{"compound": "Bi6GeO16P2", "space_group": "C2", "system": "bismuth self-interstitial, in the growth that favours it most", "method": "ML-r2SCAN with HSE06 band edges", "remark": "further charges may be stable", "formation energy with the Fermi level at midgap [eV]": 2.43}
{"compound": "HfSn2S6", "space_group": "P-31m", "system": "Ga on Sn's site", "method": "an ML model of the study of a defect (r2SCAN+rVV10, against HSE06's band edges, with one trapped carrier's self-interaction removed)", "remark": "further charges may be stable", "defect formation energy at mid-gap under the most favorable growth conditions [eV]": 1.09}
{"compound": "ZnAg2GeTe2Se2", "space_group": "C2", "system": "tellurium monovacancy, in the growth that favours it most", "method": "ML-r2SCAN+rVV10 with HSE06 band edges", "remark": "further charges may be stable", "formation energy with the Fermi level at midgap [eV]": 1.61}
{"compound": "PbNa4S4", "space_group": "P-1", "system": "lead on the sodium site, in the growth that favours it most", "method": "ML-r2SCAN with HSE06 band edges", "remark": "further charges may be stable", "formation energy with the Fermi level at midgap [eV]": 0.39}